Estimated by a model fitted to DFT

With ML-r2SCAN+rVV10, we obtain for I4/mmm Pa(110) on R-3m BaTiF6(11-20) (remark: this method failed a lab check: work of separation) a work of separation of 1.27 J m-2.